Surrogate-model predictions

rhombohedral BaTiO$_{3}$(11$\bar{2}$0) on top of orthorhombic InS(100) was studied in surrogate r²SCAN+rVV10, where its work of separation equals 0.7 J/m².

P63/mmc Ti2GaC(0001) on Fm-3m HfO2(111) was studied in surrogate r²SCAN+rVV10 (remark: this method failed a lab check: work of separation), where its work of separation equals 2.3 J/m².